These calculated values have been blurred a little, so none is exact

formula	space group	system	theory	result
o-HfO2	Pca21	single O vacancy paired with the Y-on-Hf substitution at nearest-neighbour distance	approximate HSE06	binding energy (positive if they attract) (Y_Hf(-1) + v_O(+2) → Y_Hf–v_O(+1)) 0.47 eV
monoclinic ZrO2	P21/c	La on Zr's site next to La on Zr's site	approximate HSE06	binding energy for E_F pinned at mid-gap -0.21 eV